# Output of a DFT surrogate for materials that may not exist

MoMnCa2O6 (P21/c, #14); ML-r2SCAN+U shifted to the HSE06 gap; onset of direct absorption at 10 per μm: 2.24 eV
B12H13NOS (P21); ML-r2SCAN+rVV10 shifted to the HSE06 gap; onset of direct absorption at 10 per μm: 4.93 eV
Na9Al3V2Fe2Sb8 (P-1); ML-r2SCAN shifted to the HSE06 gap; onset of direct absorption at 10 per μm: 1.40 eV
C6H16I2O2Sn (C2/c, #15); ML-r2SCAN+rVV10 shifted to the HSE06 gap; onset of direct absorption at 10 per μm: 4.58 eV
InZr2Sb3O12 (R-3c, #167); ML-r2SCAN shifted to the HSE06 gap; onset of direct absorption at 10 per μm: 4.52 eV
FeOBr (P41212, #92); ML-r2SCAN+U shifted to the HSE06 gap; onset of direct absorption at 10 per μm: 3.06 eV
ordered Ge2Te2.5Se2.5 (Pmmn, #59); ML-r2SCAN+rVV10 shifted to the HSE06 gap; onset of direct absorption at 10 per μm: 1.94 eV
Mo2MnSe2S4 (P-43m, #215); ML-r2SCAN+rVV10 shifted to the HSE06 gap; onset of direct absorption at 10 per μm: 1.43 eV
Fe9Ti3LiO19 (R3, #146); ML-r2SCAN+U shifted to the HSE06 gap; onset of direct absorption at 10 per μm: 2.34 eV
AgC2O2H4Se (P-1, #2); ML-r2SCAN+rVV10 shifted to the HSE06 gap; onset of direct absorption at 10 per μm: 4.31 eV
Ba5GeTe6 (C2/m, #12); ML-r2SCAN+rVV10 shifted to the HSE06 gap; onset of direct absorption at 10 per μm: 2.92 eV
Rb2LiGaF6 (Fm-3m); ML-r2SCAN shifted to the HSE06 gap; onset of direct absorption at 10 per μm: 9.63 eV
In2Sr3TeO9 (P21212, #18); ML-r2SCAN shifted to the HSE06 gap; onset of direct absorption at 10 per μm: 4.69 eV
Rb3Tm11Te18 (C2/m); ML-r2SCAN+rVV10 shifted to the HSE06 gap; onset of direct absorption at 10 per μm: 2.60 eV
In2FeSe4 (I-4, #82); ML-r2SCAN shifted to the HSE06 gap; onset of direct absorption at 10 per μm: 3.03 eV
SrU2N4 (Fd-3m); ML-r2SCAN shifted to the HSE06 gap; onset of direct absorption at 10 per μm: 3.16 eV